About these data: all values are estimated by a machine-learned model of the named method and are neither calculated nor measured. Some random noise has been added.

For Mg on the Si sublattice located at the Si(110)/In boundary (remark: an idealized interface), we find the ML-predicted r²SCAN segregation energy (final minus initial energy as the dopant leaves the semiconductor interior for the best interface site) to be -1.8 eV.
Applied to Ba on Ge's site next to interstitial Ta in zinc-blende SiGe (F-43m, an ordered alloy), ML-predicted HSE gives the binding energy (neutral pair from neutral constituents, positive means attraction) as about 2.33 eV.
If ML-predicted r²SCAN is used for an interstitial Hf atom located at the Si(111)/Rh2Sn boundary (remark: an idealized interface), the resulting interface segregation energy (referenced to the dopant inside the semiconductor, negative if the best interface site attracts it) is -2.69 eV.
Within ML-predicted HSE, the total binding energy for the vacancy-centred In2MgV cluster in α-Ge (remark: all defects neutral) comes to 3.65 eV.
Our ML-predicted HSE estimate of the E_bind for neutral pair from neutral constituents (positive means attraction) for a silver atom occupying a silicon lattice site paired with a bromine atom occupying a silicon lattice site in zinc-blende Si₀.₅Ge₀.₅ (an ordered alloy) is 1.2 eV.
For Zn(0001) bonded to Ta2C(01-12) with an amount of Cl equivalent to 2/3 ML in between (remark: this method has passed no lab check, and failed one on pairs that react), the relaxed separation work (lower of the values for leaving the impurity on the film or on the substrate) at the ML-predicted r2SCAN+rVV10 level of theory is 0.32 J m⁻².
Result for a layer of Nb(110) on a substrate of baddeleyite-structured HfO2(-111) with 4.6e14 B atoms per square centimetre sandwiched between them (remark: not checked against measurements), ML-predicted r²SCAN level, relaxed work of separation (impurity left on the energetically preferred surface): 1.28 J m⁻².
Within the ML-predicted HSE approximation, the interstitial-to-cluster binding energy for a vacant site bordered by three Be in substitutional positions in germanium with Mo at an interstitial site attached (remark: all defects neutral) takes the value 1.92 eV.
According to ML-predicted r2SCAN+rVV10, the relaxed interfacial work of separation for the Bi(0001)/bixbyite-structured In2O3(110) junction incorporating 10.3 S atoms per square nanometre (remark: this method failed a lab check: a work of adhesion's change between two substrates) equals 0.6 J m⁻².
Within ML-predicted HSE, the binding energy of the complex (neutral pair from neutral constituents, positive = bound) for a defect pair of a H-for-Te substitution and interstitial Zr in zinc telluride comes to 1.58 eV.
The entry for In occupying one Si site located at the Si(110)/Ti3Pd5 boundary (remark: an idealized interface) records the ML-predicted r²SCAN solute segregation energy (energy with the dopant at its preferred interface site less that with it in the semiconductor) as about -0.9 eV.
Based on ML-predicted HSE, the binding energy (positive if they attract) (between neutral defects) for the S vacancy neighboring a Mg atom occupying a Zn lattice site in zinc-blende ZnS (#216) is estimated at 1.33 eV.
For the Ru interstitial at the interface that Si(110) forms with TaC (remark: an idealized interface), we find the ML-predicted r²SCAN segregation energy per atom (most stable interface position minus a position inside the semiconductor) to be about -2.55 eV.
In the case of a Mo interstitial adjacent to Sr on a lattice site (Mo_i–Sr_Si) in diamond cubic Si (Fd-3m, cubic), the E_bind for neutral defects (positive if bound) from ML-predicted HSE is 2.70 eV.
The interfacial segregation energy (energy at the preferred interface site, taking the semiconductor interior as zero) that ML-predicted r²SCAN assigns to an interface between Zn and Si(111) containing one Ti atom in an interstitial position (remark: an idealized interface) is -1.4 eV.
For gold replacing silicon complexed with antimony replacing silicon (Au_{Si}–Sb_{Si}) in zincblende SiGe (ordered alloy phase), the binding energy (positive if they attract) (between neutral defects) expected from ML-predicted HSE is 0.8 eV.
The ML-predicted r²SCAN interfacial segregation energy for one Ti atom in an interstitial position at the interface that SiGe(100) forms with HfSi (remark: an idealized interface) is -2.1 eV.
ML-predicted HSE predicts the binding energy for neutral defects (isolated defects minus complex) for sodium in an interstitial position paired with a native zinc interstitial in zinc-blende ZnTe to be 0.8 eV.
